Predictions of a model fitted to DFT for known or invented materials (not first-principles results):

With ML-r2SCAN meta-GGA, we obtain for TiAuPIn (No. 47) a Poisson ratio of 0.340.
Calculations on Si2HfMg (No. 225) with ML-r²SCAN+rVV10 yield a volume of 16.9 Å³/atom.
With ML-r2SCAN meta-GGA, we obtain for VCoZnIr (No. 47) a formation energy with spin-orbit coupling of -0.27 eV/atom.
With ML-r2SCAN meta-GGA, we obtain for Ac4AlIr7C8 (No. 139) a states at the Fermi level of 0.328 per eV per atom.
With ML-r²SCAN shifted to the HSE06 gap + spin-orbit coupling, we obtain for NaCs2Bi3S6 (No. 12) a direct absorption at 589 nm of 4.5 per μm.
With ML-r²SCAN+U, we obtain for SrYPuO6 (No. 163) a distance to the next valence band of its spin of 0.005 eV.
With ML-r²SCAN+U shifted to the HSE06 gap, we obtain for Zn2CrFe3S3O14 (No. 166) an onset of direct absorption at 10 per μm of 4.69 eV.
With ML-r²SCAN+rVV10, we obtain for α-K2Hg3Sn2S8 an estimated least direct gap with spin-orbit coupling of 2.00 eV.
Calculations on La3Co2(CO)2O (No. 139) with ML-r2SCAN meta-GGA yield a reflectance (650 nm) of 33.8 %.
With ML-r²SCAN+U and HSE06, we obtain for Rb6UTa3Ag6S16 (No. 70) a strongest infrared line's intensity of 848 km/mol.
With ML-r²SCAN with HSE06 band edges, we obtain for C on O's site in MgGeO3 (Cmcm) (in the growth that favours it most) (remark: further charges may be stable) a formation energy with Fermi level at valence band top (charge +1) of 2.08 eV.
With ML-r2SCAN meta-GGA, we obtain for Tl4O(CO3) (No. 11) a volume of 20.3 Å³/atom.